Surrogate-model predictions

The nearest-neighbour pair of the Zn_Si substitutional defect and O at an interstitial site in 4H-SiC was studied in ML-predicted HSE06, where its stabilization energy of the pair in Zn_Si(-2) + O_i(0) → Zn_Si–O_i(-2) equals 0.13 eV.

Substitutional Ti on the Ga site immediately neighbouring one Fe atom in place of a host Ga atom in beta-Ga2O3 in C2/m was studied in ML-estimated HSE06 (remark: shallow levels aren't counted), where its ε(+2/+1) − E_V equals 0.35 eV.

H_int, q = +1 in MoS2 (bulk 2H) was studied in ML-r2SCAN, where its migration barrier equals 0.6 eV.

A vacancy of N next to a vacancy of N in sinoite (Si2N2O) was studied in ML-predicted HSE06, where its binding energy (positive if they attract) (Fermi level at the conduction band's bottom) equals -0.51 eV.

N on Ge's site next to interstitial C in germanium was studied in ML-predicted HSE06, where its charge-neutral pair binding energy equals 2.71 eV.

The interstitial N atom [-1] in LaAlO3 (rhombohedral) was studied in ML-predicted r2SCAN, where its migration barrier equals 1.41 eV.

Within ML-HSE06, C at a site normally held by S in the first coordination shell of one Si atom in place of a host W atom in 2H-WS2 is found to have a binding energy (positive if they attract) (C_S(0) + Si_W(-1) → C_S–Si_W(-1)) of 0.5 eV.

Within ML-HSE06, interstitial Cr immediately neighbouring the K interstitial in α-quartz SiO2 is found to have a binding energy (positive if they attract) (between neutral defects) of 2.15 eV.

Carbon substituting for oxygen beside a beryllium atom occupying a zirconium site in baddeleyite (ZrO2) was studied in ML-HSE06, where its binding energy associated with Be_Zr(-2) + C_O(+4) → Be_Zr–C_O(+2) equals 4.52 eV.

A nearest-neighbor pair of a Sn atom occupying an Al site and Mo in place of one Al atom in theta-Al2O3 in C2/m was studied in ML-predicted HSE06, where its binding energy for Mo_Al(+3) + Sn_Al(+1) → Mo_Al–Sn_Al(+4) equals -1.6 eV.

An In_Mg substitution next to Li on the Mg site in rock-salt MgO was studied in ML-estimated HSE06, where its binding energy, neutral complex from neutral partners equals 6.18 eV.

Within ML-estimated HSE06, Sn on the Ga sublattice and the La_Ga substitutional defect side by side in zinc-blende GaAs in F-43m is found to have a binding energy (positive if they attract) (between neutral defects) of -0.01 eV.

The interstitial N atom with charge -1 in zinc-blende CdTe was studied in ML-HSE06, where its migration barrier equals 1.04 eV.

Within ML-HSE06, the nearest-neighbour pair of a single N atom replacing O and the K_i defect in bixbyite In2O3 in Ia-3 is found to have a pair binding energy at total charge +4 of -1.02 eV.

Within ML-predicted HSE06, Li occupying one Ga site paired with the Cd-on-Ga substitution at nearest-neighbour distance in zinc-blende GaP is found to have a binding energy (attraction positive) for Cd_Ga(-1) + Li_Ga(0) + h⁺ → Cd_Ga–Li_Ga(0) of 0.51 eV.

Within ML-HSE06, F at an interstitial site immediately neighbouring substitutional Hf on the Ga site in alpha-GaN (remark: shallow levels aren't counted) is found to have a (+2/+1) level measured from the valence band maximum of 0.21 eV.